Surrogate-model predictions

## Mo3B2 (201) [P4/mbm] on FePd (001) [P4/mmm]
ML-r2SCAN+rVV10 results
work of separation: 5.28 J/m²

## MoO2 (001) [P4_2/mnm] on W (100) [Im-3m]
ML-r2SCAN+rVV10 results
work of separation: 4.09 J/m²

## BaMoO3 (100) [Pm-3m] on ErMg (100) [Pm-3m]
ML-r2SCAN+rVV10 results
work of separation: 3.46 J/m²

## Pb (111) [Fm-3m] on TaS2 (0001) [P6_3/mmc]
ML-r2SCAN+rVV10 results
work of separation: 0.92 J/m²

## MoO2 (100) [P4_2/mnm] on BaMg2Bi2 (10-11) [P-3m1]
ML-r2SCAN+rVV10 results
remark: this method failed a lab check: work of separation
work of separation: 1.1 J/m²

## CoPt (001) [P4/mmm] on MgGeP2 (110) [I-42d]
ML-r2SCAN+rVV10 results
remark: this method failed a lab check: work of separation
work of separation: 3.29 J/m²

## GaSb (100) [F-43m] on LiBr (100) [Fm-3m]
ML-r2SCAN+rVV10 results
work of separation: 0.22 J/m²

## Zr5Si3 (10-10) [P6_3/mcm] on PbTiO3 (110) [Pm-3m]
ML-r2SCAN+rVV10 results
remark: this method failed a lab check: work of separation
work of separation: 3.2 J/m²

## ThNi2 (0001) [P6/mmm] on NdPt2 (111) [Fd-3m]
ML-r2SCAN+rVV10 results
work of separation: 3.78 J/m²

## Ti2N (110) [P4_2/mnm] on CoF2 (110) [P4_2/mnm]
ML-r2SCAN+rVV10 results
remark: this method failed a lab check: work of separation
work of separation: 2.59 J/m²

## ZrSiS (001) [P4/nmm] on Y3TaO7 (010) [C222_1]
ML-r2SCAN+rVV10 results
remark: this method failed a lab check: work of separation
work of separation: 0.85 J/m²

## Ta (111) [Im-3m] on AlP (111)A [F-43m]
ML-r2SCAN+rVV10 results
remark: this method failed a lab check: work of separation
work of separation: 3.78 J/m²

## ScRh3 (110) [Pm-3m] on Cu (100) [Fm-3m]
ML-r2SCAN+rVV10 results
work of separation: 3.46 J/m²

## ScGe (111) [Cmcm] on Cu (111) [Fm-3m]
ML-r2SCAN+rVV10 results
work of separation: 2.48 J/m²

## MoN (10-11) [P6_3mc] on LaOS (110) [Cmce]
ML-r2SCAN+rVV10 results
remark: this method failed a lab check: work of separation
work of separation: 2.04 J/m²

## R3m MoS2(0001) on Fm-3m PbTe(111)
ML-r2SCAN+rVV10 results
work of separation: 0.28 J/m²

## Pm-3m NbIr3(110) on Pm-3m LaPb3(110)
ML-r2SCAN+rVV10 results
work of separation: 3.16 J/m²

## Rh(001) on TiSi-ended Ti5Si3(10−11) (Mn5Si3 structure)
ML-r2SCAN+rVV10 results
remark: this method has passed no lab check, and failed one on pairs that react
work of separation: 5.57 J/m²

## TaO2 (110) [P4_2/mnm] on CuI (11-20) [P6_3mc]
ML-r2SCAN+rVV10 results
remark: this method failed a lab check: work of separation
work of separation: 0.46 J/m²

## V8N (100) [P4_2/mnm] on TaSe3 (001) [P2_1/m]
ML-r2SCAN+rVV10 results
work of separation: 3.12 J/m²

## Mg3Sb2 (10-11) [P-3m1] on NaBr (110) [Fm-3m]
ML-r2SCAN+rVV10 results
work of separation: 0.37 J/m²

## Sr3SnO (100) [Pm-3m] on PtS (101) [P4_2/mmc]
ML-r2SCAN+rVV10 results
remark: this method failed a lab check: work of separation
work of separation: 2.18 J/m²

## ZrH2 (101) [I4/mmm] on Mo2GaC (10-12) [P6_3/mmc]
ML-r2SCAN+rVV10 results
work of separation: 2.61 J/m²

## P63/mmc Lu(10-10) on P6/mmm TaB2(10-11)
ML-r2SCAN+rVV10 results
work of separation: 3.38 J/m²